{"compound": "Rb2MoS4", "space_group": "Pnma", "method": "ML-r2SCAN+rVV10 shifted to the HSE06 gap", "predicted absorption threshold measured from the band-gap energy [eV]": 0.154}
{"compound": "ClF", "space_group": "P212121", "method": "ML-r2SCAN+rVV10 shifted to the HSE06 gap", "predicted absorption threshold measured from the band-gap energy [eV]": 0.115}
{"compound": "NaAgNi2Br6", "space_group": "R3", "method": "ML-r2SCAN+rVV10 shifted to the HSE06 gap", "predicted absorption threshold measured from the band-gap energy [eV]": 0.119}
{"compound": "K2AgLaBr6", "space_group": "P-3m1", "method": "ML-r2SCAN+U+rVV10 shifted to the HSE06 gap", "predicted absorption threshold measured from the band-gap energy [eV]": 0.179}